| compound | space group | method | remark | highest phonon wavenumber at q = 0 (without LO–TO splitting) [cm^-1] |
|---|---|---|---|---|
| Rb₃CdO₂ | P2₁/c | ML-r2SCAN | without LO-TO splitting | 511 |
| Al₂Te₃ | Cc | ML-r2SCAN+rVV10 | without LO-TO splitting | 365 |
| Na₂SrU₂O₇ | Pbcm | ML-r2SCAN+U | without LO-TO splitting | 765 |
| AlNi₄AgPt₇ | P4₂/nmc | ML-r2SCAN | without LO-TO splitting | 289 |
| Tl₂Pb₂Se₃ | C2/m | ML-r2SCAN+rVV10 | without LO-TO splitting | 154 |
| Ba₆MnCu₃Si₂ | P2/c | ML-r2SCAN | without LO-TO splitting | 281 |
| ScGaS₃ | R3m | ML-r2SCAN | without LO-TO splitting | 394 |
| Gd5O4(SO3)2Cl3 | C2/m | ML-r2SCAN | without LO-TO splitting | 1133 |
| Fe₂GeS₄ | P4̄2m | ML-r2SCAN | without LO-TO splitting | 373 |
| BeTiGeO₅ | Pnma | ML-r2SCAN | without LO-TO splitting | 1018 |
| Ag₂CdSnTe₂Se₂ | P1̄ | ML-r2SCAN+rVV10 | without LO-TO splitting | 215 |
| CdHfSb₂O₈ | C2/c | ML-HSE06 | without LO-TO splitting | 806 |
| NaBa₁₅Cu₈O₂₄ | C2 | ML-r2SCAN | without LO-TO splitting | 580 |
| Ca₃UO₆ | P2₁/c | ML-PBEsol+U | without LO-TO splitting | 720 |
| Pb3Se2Cl2 | C2/m | ML-r2SCAN+rVV10 | without LO-TO splitting | 185 |
| RbNa₂AuS₂ | Pnnm | ML-r2SCAN | without LO-TO splitting | 358 |
| Tb2Ti2O7 | Fd-3m | ML-r2SCAN | without LO-TO splitting | 788 |
| Rh₇Pd | P2/m | ML-r2SCAN | without LO-TO splitting | 242 |
| MgSiO3 | P21/c | ML-PBE0 | without LO-TO splitting | 1103 |
| La₂FeGaO₆ | Cm | ML-r2SCAN | without LO-TO splitting | 697 |
| Na3SbSe4 | I-43m | ML-r2SCAN | without LO-TO splitting | 260 |
| Al₂Si₂O₇ | P3̄ | ML-r2SCANh | without LO-TO splitting | 1153 |
| Ca₂SrCoSi₄O₁₂ | C2 | ML-r2SCAN+U | without LO-TO splitting | 1049 |
| Ca₄EuO(BO₃)₃ | Cm | ML-r2SCAN | without LO-TO splitting | 1360 |
| BaPu₄(PO₄)₆ | R3̄ | ML-r2SCAN | without LO-TO splitting | 1183 |
| Ba₄Sr₄Hf₄Ti₃GeO₂₄ | P2₁ | ML-r2SCAN | without LO-TO splitting | 848 |
| MgZn2P2 | I4/mmm | ML-r2SCAN | without LO-TO splitting | 327 |
| SrWMoO₇ | P2₁/c | ML-HSE06 | without LO-TO splitting | 1025 |
| CuMnVO₄ | Cmcm | ML-r2SCAN+U | without LO-TO splitting | 841 |
| BaCu₂As₂Se₆ | P1̄ | ML-r2SCAN | without LO-TO splitting | 282 |
| KAg₃S₂ | C2/m | ML-r2SCAN | without LO-TO splitting | 264 |
| SrTiF₆ | R3̄m | ML-r2SCAN | without LO-TO splitting | 647 |